# ML estimates for materials that may not exist (not first-principles results)

[ML-DFT-r2SCAN] RuCo₃Zn₈Y₄ (space group P1, #1): bulk modulus B_0 = 88 GPa
[ML-r²SCAN+rVV10] a-Nb₀.₃₇Si₀.₃₇La₀.₂₆O₂.₀₆ (remark: a learned potential made the glass): tensile modulus = 70 GPa
[ML-DFT-r2SCAN] CdGeP₂ (space group I-42d, #122), at 300 K: lattice thermal conductivity without isotope scattering = 14.8 W/mK
[ML-DFT-r2SCAN] GaAlH₆ (space group C2/m, #12): bulk modulus B_0 = 19.9 GPa
[ML-DFT-HSE06] CuBaF₆ (space group P-1, #2): optical permittivity ε_opt = 3.30
[an ML model of a dielectric-dependent hybrid + spin-orbit coupling] PbSn₀.₇₅Ti₀.₂₅O₃/KNbO₃ heterojunction grown on LaScO₃(001) (remark: this method failed a lab check): conduction band offset E_c(KNbO₃) − E_c(PbSn₀.₇₅Ti₀.₂₅O₃) = -0.97 eV
[ML-r²SCAN+rVV10 with HSE06 band edges] MAX-phase Zr₂InN(0001)/cubic PbSe(100) (remark: this method failed a lab check): n-SBH = 0.06 eV
[ML-DFT-r2SCAN] AlLaBa (space group P4/nmm, #129): bulk modulus B_0 = 22.4 GPa